Predictions of a model fitted to DFT for possibly hypothetical materials (not simulated directly).

When BiSbTe3 (space group Pnma) is calculated with ML-HSE06 with spin-orbit coupling where it matters, averaged at 300 K, over all directions, the direction-averaged hole mass from HSE06 is 0.50 m_0.
When Bi₂InCdBa (space group P6₃/mmc, #194) is calculated with ML-r2SCAN+rVV10, the predicted Eg is 0.00 eV.